Estimates, from a fitted model

Columns: ML-estimated band gap [eV]; ML-estimated electronic dielectric constant; ML-estimated hardness [GPa]; ML-estimated atomic volume [Å³]; ML-estimated thermal conductivity [W m⁻¹ K⁻¹]
Cd0.47Ca0.53O | 3.53 4.15 4.93 13.25 5.8
PtGe1.4S0.6 | 0.85 17.4 6.4 17.33 5.00
FeNi3CN4 | 1.30 8.6 6.9 9.86 10.1
Ag2CdS4Sn | 1.82 6.1 1.59 24.2 0.97
Ba2MnAg2(SeO)2 | 1.28 6.8 2.32 20.2 1.22
Co0.18Ni1.82Te3O8 | 3.62 4.27 3.97 13.97 2.08
ZnSiAs1.88P0.12 | 1.81 10.1 8.7 21.3 9.6
CoAsS3 | 1.48 8.4 2.29 19.11 3.48
Cu2NiGeSe4 | 1.12 12.8 2.67 20.9 2.06
Sn2SbS1.84Se0.16I3 | 1.59 8.6 0.77 33.0 0.52
Fm-3m K0.9Rb0.1F | 10.25 1.85 0.335 19.70 3.12
indium(III) chloride (C2/m) | 5.15 3.14 0.66 26.6 1.72
NiH8Br0.1Cl1.9O4 | 4.53 2.60 1.21 10.29 2.16
Pb3AsS4Cl | 1.92 8.4 0.74 25.4 0.54
Y2Si4O11 | 7.26 2.79 9.3 12.95 3.97
Li3LaP1.08As0.92 | 1.07 9.9 4.02 18.63 2.49